## TiIr/Si(110), with Er segregation
ML-r2SCAN with HSE06 band edges results
remark: this method failed a lab check; 4f levels left out
electron Schottky barrier: 0.39 eV

## Ba<sub>2</sub>RhCu (space group #160), (11-20) face
ML-r2SCAN+rVV10 results
surface energy γ: 0.58 J/m²